Predictions of a model fitted to DFT for possibly hypothetical materials (not calculations):

- TiCaTeO$_{6}$ (P$\bar{3}$1c, #163): ML-r2SCAN shifted to the HSE06 gap absorption coefficient at 589 nm from direct transitions 0.0 per μm
- U$_{4}$Ba$_{2}$Cs$_{6}$Ge$_{2}$Se$_{19}$ (I4/mmm, #139): ML-r2SCAN+rVV10 shifted to the HSE06 gap absorption coefficient at 589 nm from direct transitions 14.0 per μm
- C$_{13}$H$_{12}$I$_{2}$N$_{4}$OPb (P$\bar{1}$, #2): ML-r2SCAN+rVV10 shifted to the HSE06 gap absorption coefficient at 589 nm from direct transitions 0.0 per μm
- EuAl$_{3}$Bi$_{4}$O$_{12}$ (C2, #5): ML-r2SCAN shifted to the HSE06 gap absorption coefficient at 589 nm from direct transitions 0.0 per μm
- AcScO2Se (P4mm): ML-r2SCAN shifted to the HSE06 gap absorption coefficient at 589 nm from direct transitions 0.0 per μm
- Al$_{4}$Si$_{3}$Se$_{3}$O$_{21}$ (C2/c, #15): ML-r2SCAN shifted to the HSE06 gap absorption coefficient at 589 nm from direct transitions 0.0 per μm
- Tc$_{3}$NpErBa$_{3}$K$_{2}$O$_{17}$ (C2/c, #15): ML-r2SCAN shifted to the HSE06 gap with spin–orbit coupling absorption coefficient at 589 nm from direct transitions 10.4 per μm
- Tc$_{2}$NaRbKF$_{11}$ (C2/c, #15): ML-r2SCAN shifted to the HSE06 gap absorption coefficient at 589 nm from direct transitions 0.0 per μm
- RbGeSbS$_{3}$ (Cmc2$_{1}$, #36): ML-r2SCAN+rVV10 shifted to the HSE06 gap absorption coefficient at 589 nm from direct transitions 3.4 per μm
- SrMgIn(PO4)2 (P-1): ML-r2SCAN+U shifted to the HSE06 gap absorption coefficient at 589 nm from direct transitions 0.0 per μm
- Na3AgH12C28N8O24 (C2/m): ML-r2SCAN+rVV10 shifted to the HSE06 gap absorption coefficient at 589 nm from direct transitions 0.0 per μm
- Cu$_{2}$CeK$_{2}$S$_{4}$ (C2/m, #12): ML-r2SCAN shifted to the HSE06 gap absorption coefficient at 589 nm from direct transitions 12.5 per μm
- Ca$_{2}$CsI$_{5}$ (P2$_{1}$/c, #14): ML-r2SCAN+rVV10 shifted to the HSE06 gap absorption coefficient at 589 nm from direct transitions 0.0 per μm
- Pb17PdTi6O36 (Cm): ML-r2SCAN shifted to the HSE06 gap absorption coefficient at 589 nm from direct transitions 0.4 per μm
- Al$_{2}$Cs$_{2}$O$_{3}$F$_{2}$ (C2/m, #12): ML-r2SCAN shifted to the HSE06 gap absorption coefficient at 589 nm from direct transitions 0.0 per μm
- LaKCs$_{2}$Br$_{3}$F$_{3}$ (P4nc, #104): ML-r2SCAN shifted to the HSE06 gap with spin–orbit coupling absorption coefficient at 589 nm from direct transitions 0.0 per μm
- MnSr$_{3}$O$_{4}$ (I$\bar{4}$2m, #121): ML-r2SCAN+U shifted to the HSE06 gap absorption coefficient at 589 nm from direct transitions 0.0 per μm
- HgAgF$_{4}$ (P2$_{1}$/c, #14): ML-r2SCAN shifted to the HSE06 gap absorption coefficient at 589 nm from direct transitions 0.0 per μm
- Cu(CO)(HSO4) (P-1, #2): ML-r2SCAN+rVV10 shifted to the HSE06 gap absorption coefficient at 589 nm from direct transitions 0.0 per μm
- RaBe$_{2}$P$_{2}$O$_{8}$ (P2$_{1}$/c, #14): ML-r2SCAN shifted to the HSE06 gap absorption coefficient at 589 nm from direct transitions 0.0 per μm
- rubidium potassium osmium oxide Rb3KOs2O8 (P-3m1): ML-r2SCAN shifted to the HSE06 gap absorption coefficient at 589 nm from direct transitions 0.0 per μm
- KSiF5 (Imm2): ML-r2SCAN shifted to the HSE06 gap absorption coefficient at 589 nm from direct transitions 0.0 per μm
- Ni$_{2}$GeCl$_{8}$ (C2/m, #12): ML-r2SCAN+U shifted to the HSE06 gap absorption coefficient at 589 nm from direct transitions 0.0 per μm
- Rb6Mg2TlHCl10 (P4): ML-r2SCAN+rVV10 shifted to the HSE06 gap absorption coefficient at 589 nm from direct transitions 0.0 per μm
- C$_{10}$H$_{24}$Cl$_{2}$GeTl$_{2}$ (C2/c, #15): ML-r2SCAN+rVV10 shifted to the HSE06 gap absorption coefficient at 589 nm from direct transitions 0.0 per μm
- BiPaS$_{3}$O (C2/m, #12): ML-r2SCAN+rVV10 shifted to the HSE06 gap absorption coefficient at 589 nm from direct transitions 0.0 per μm
- PdKCsF$_{6}$ (P3m1, #156): ML-r2SCAN shifted to the HSE06 gap absorption coefficient at 589 nm from direct transitions 0.0 per μm
- PdCl2 (P-3m1): ML-r2SCAN+rVV10 shifted to the HSE06 gap absorption coefficient at 589 nm from direct transitions 0.0 per μm
- In$_{2}$BaF$_{8}$ (P$\bar{1}$, #2): ML-r2SCAN shifted to the HSE06 gap absorption coefficient at 589 nm from direct transitions 0.0 per μm
- Ca2Ti3O8 (P-1): ML-r2SCAN+U shifted to the HSE06 gap absorption coefficient at 589 nm from direct transitions 0.0 per μm
- PuCs$_{2}$Br$_{4}$Cl$_{2}$ (C2/m, #12): ML-r2SCAN+rVV10 shifted to the HSE06 gap absorption coefficient at 589 nm from direct transitions 0.0 per μm
- C$_{8}$H$_{8}$Cl$_{2}$CuAs$_{4}$O$_{8}$ (C2/c, #15): ML-r2SCAN+rVV10 shifted to the HSE06 gap absorption coefficient at 589 nm from direct transitions 0.0 per μm